Formula & Symmetry & Functional & Result \\
\hline
Nb1 Si1 Zr1 & Pmmm & ML-r²SCAN & Fermi-surface rms average of v$_{F}$ 4.2 ×10⁵ m/s \\
RbNaTe3 & Cmc21 & ML-r²SCAN+rVV10 & density of states effective mass for electrons 0.9 m₀ \\
Al(001) deposited on rock salt-type NbN(001) & - & ML-r²SCAN+rVV10 & film–substrate separation 2.2 Å \\
La2Y2CoPd2Ru & P21 & ML-r²SCAN & real permittivity ε′ at 633 nm -1 \\